These calculated values have been blurred a little, so none is exact

Task: estimate the approximate hybrid DFT (HSE06) result for a defect pair of the hydrogen interstitial and the hydrogen interstitial (H_i–H_i) in 3C-SiC (F-43m).
Answer: pair binding energy (neutral pair from neutral constituents, positive means attraction) 2.29 eV